# Values estimated by a neural network for known or invented materials (not simulated directly)

formula, symmetry, case, functional, remark, ΔHf of the defect at EF = E_VBM + Eg/2 in its most favorable growth limit [eV]
Bi24V2O41, P222, In(V), "an ML model of the study of a defect (r2SCAN, against HSE06's band edges, with one trapped carrier's self-interaction removed)", further charges may be stable, 0.96